Estimates from a network trained on simulations for real and hypothetical materials

- B9NaO15Sr (space group R3c, rhombohedral): ML-r²SCAN shifted to the HSE06 gap α_dir(589 nm) 0.0 per μm
- Ba5Ca4O21Tm8 (space group I4/m, tetragonal): ML-r²SCAN shifted to the HSE06 gap α_dir(589 nm) 0.0 per μm
- Ba3Be3Br4Cl2F6 (space group C2/m, monoclinic): ML-r²SCAN shifted to the HSE06 gap + spin-orbit coupling α_dir(589 nm) 0.0 per μm
- Ag12BiO19TaTe3 (space group P2_1, monoclinic): ML-r²SCAN shifted to the HSE06 gap α_dir(589 nm) 0.8 per μm
- Li3PuSe3 (space group Cm, monoclinic): ML-r²SCAN shifted to the HSE06 gap α_dir(589 nm) 0.1 per μm
- CdCl2FIn (space group P2_1/m, monoclinic): ML-r²SCAN+rVV10 shifted to the HSE06 gap α_dir(589 nm) 0.0 per μm
- C17H15NO4Se (space group P-1, triclinic): ML-r²SCAN+rVV10 shifted to the HSE06 gap α_dir(589 nm) 0.0 per μm
- Be3PoTe2 (space group Imm2, orthorhombic): ML-r²SCAN shifted to the HSE06 gap + spin-orbit coupling α_dir(589 nm) 0.0 per μm
- CaCs2MgSb2 (space group P-4m2, tetragonal): ML-r²SCAN+rVV10 shifted to the HSE06 gap α_dir(589 nm) 1.2 per μm
- O7Rb3ScSi2 (space group P6_3/mmc, hexagonal): ML-r²SCAN shifted to the HSE06 gap α_dir(589 nm) 0.0 per μm
- F4Fe16H8I2N2O2 (space group P-1, triclinic): ML-r²SCAN+rVV10 shifted to the HSE06 gap α_dir(589 nm) 7.4 per μm
- F5Fe (space group P2_12_12_1, orthorhombic): ML-r²SCAN+U+rVV10 shifted to the HSE06 gap α_dir(589 nm) 0.0 per μm
- KSe2V (space group R-3m, rhombohedral): ML-r²SCAN shifted to the HSE06 gap α_dir(589 nm) 14.7 per μm
- Er3LaO12Ti4 (space group P-1, triclinic): ML-r²SCAN+U shifted to the HSE06 gap α_dir(589 nm) 2.9 per μm
- ordered MnTe0.5Se0.5 (space group P4/mmm, tetragonal): ML-r²SCAN shifted to the HSE06 gap α_dir(589 nm) 1.5 per μm
- CoF4Na2 (space group Pbam, orthorhombic): ML-r²SCAN+U shifted to the HSE06 gap α_dir(589 nm) 0.0 per μm
- GdS6Sc3 (space group P2_1/m, monoclinic): ML-r²SCAN shifted to the HSE06 gap α_dir(589 nm) 0.6 per μm
- Sr2SnS3F2 (space group P-1): ML-r²SCAN shifted to the HSE06 gap α_dir(589 nm) 0.0 per μm
- Cl14Fr2La6S3Te3 (space group Cm, monoclinic): ML-r²SCAN+rVV10 shifted to the HSE06 gap α_dir(589 nm) 0.2 per μm
- Rb2AgF4 (space group P21/c): ML-r²SCAN shifted to the HSE06 gap α_dir(589 nm) 0.0 per μm
- Au3Ir4SbTiV3 (space group Imm2, orthorhombic): ML-r²SCAN shifted to the HSE06 gap α_dir(589 nm) 50.2 per μm
- BiBr8F7Mg7Se (space group P4_2mc, tetragonal): ML-r²SCAN shifted to the HSE06 gap α_dir(589 nm) 0.0 per μm
- AuLaO5TeTh2 (space group Cmme, orthorhombic): ML-r²SCAN shifted to the HSE06 gap α_dir(589 nm) 0.1 per μm
- Bi9InTe18Tl2 (space group Cmc2_1, orthorhombic): ML-r²SCAN+rVV10 shifted to the HSE06 gap α_dir(589 nm) 67.1 per μm